Estimates from a network trained on simulations for possibly hypothetical materials.

[ML-r²SCAN] RuMo3(1 1 2) surface (space group #139): CO adsorption energy using the regularized-restored SCAN (r²SCAN) functional = -2.26 eV
[ML-r²SCAN] Ca2ScF7 (space group P21/c): ion-clamped dielectric constant (r²SCAN) = 2.35
[ML-r2SCAN+rVV10] SiO2(001) (α-cristobalite structure)/V(110) interface (remark: this method failed a lab check): work of separation W_sep = 3.06 J/m2
[ML-r²SCAN] stack with a mixed oxide of beryllium (50%) and germanium (50%) between amorphous SiO2 and amorphous HfO2 (remark: a learned potential made the glass; this method failed a lab check; the HfO2 is largely crystalline): change in threshold voltage = 0.089 V
[ML-r2SCAN with HSE06 band edges] CaGa2SiN4 (space group #2), gallium vacancy, under the most favorable growth conditions for the defect (remark: further charges may be stable): defect formation energy at mid-gap = 5.22 eV
[ML-r2SCAN with HSE06 band edges] Ba2LaFeO6 (space group #225), native oxygen interstitial (remark: further charges may be stable): acceptor ionization energy (-/0) = 1.87 eV
[ML-r2SCAN+rVV10 with HSE06 band edges] Ir(100)/1L-Bi2Te3 (remark: this method failed a lab check): ΦBn = -0.50 eV
[an ML model of a dielectric-dependent hybrid+SOC] β-Al0.5In0.25Ga1.25O3/β-Al0.5Ga1.5O3 on β-Al0.5Ga1.5O3(010) (remark: this method failed a lab check): conduction band offset of β-Al0.5Ga1.5O3 with respect to β-Al0.5In0.25Ga1.25O3 = 0.29 eV